Output of a DFT surrogate for possibly hypothetical materials (not calculations)

Formula; Symmetry; Method; Estimated energy band gap [eV]
Ag2Ca2MgSn2Te6; R3m; ML-G0W0 with spin-orbit coupling; 0.93
PdPt17O36; P2/m; ML-HSE06+D3; 1.56
In4N5H3; P3; ML-DFT-HSE06; 1.29
C8H6BrN3O2S4; P-1; ML-DFT-HSE06; 2.14
MgRh5In; P4/mmm; ML-DFT-HSE06; 0.00
C13H16MnNO2; C2/c; ML-DFT-HSE06; 4.43
KPbBP2O8; Cc; ML-DFT-HSE06; 6.12
C10H16B2N2S2; Cm; ML-DFT-HSE06; 4.38